Estimates, from a fitted model

# ML-estimated Debye temperature θ_D [kelvins]
La11Mg9Rh4, 194
Nd3Au4Ge4, 250
Ca0.3Ba0.7Pt3P, 201
V2Zn, 439
Al2V3Co6NiO9, 505
NdGeNi, 260
La3Ni2C2O3, 331
Cr0.2B2Os0.8, 606
HfReZr, 255
ScMnSi, 473
La0.25Zr2.75Re7, 241
SrRh3Ge2, 384
SrCoSi3, 439
BaFe0.1Pt1.9Bi2, 138
Nb20.4Co2.28Ru3.42Ge3.9, 392
Si2Rh, 391